Estimates, from a fitted model

Columns: ML-estimated point of fusion [kelvins]; ML-estimated linear thermal expansion coefficient [10⁻⁶/K]; ML-estimated ΔH_f [eV per atom]; ML-estimated bulk modulus [GPa]
Zn5Ho = 1200 16 -0.36 83
ClKO6Si = 690 30 -1.23 37.2
CoAsRh2 = 1400 13 -0.34 200
ZrSnCu = 1600 12 -0.48 103
AuRh4 = 1800 9 0.09 238
Au2Tm4O9 = 2000 9 -2.77 153
Rb2PtBr6 (Fm-3m) = 810 43 -1.19 13.8
Os2Ba = 1700 9 0.20 111
Pt5Eu3 = 2000 12 -0.97 128
GePt4 = 1400 10 -0.25 238
BeSiAs2 = 1700 5.3 -0.29 87
Hf3CsTe6BrCl36 = 540 30 -1.19 11.3
Al6RuScBa2 = 1500 13 -0.45 61
La2P3Pt = 1900 12 -1.38 104
SrSiAs2 = 1500 11 -0.73 51
Ag3Ni2BaSbAs2 = 1200 17 -0.38 72